- InNi6Zn (P4/mmm): ML-r²SCAN formation energy from the elements -0.08 eV atom⁻¹
- Cl6NaSrY (P-31c): ML-r²SCAN+rVV10 formation energy from the elements -2.63 eV atom⁻¹
- Ga3La2MoPt4 (P-4m2): ML-r²SCAN formation energy from the elements -0.91 eV atom⁻¹
- Mg3Sc3Zn2 (Cmcm): ML-r²SCAN formation energy from the elements -0.17 eV atom⁻¹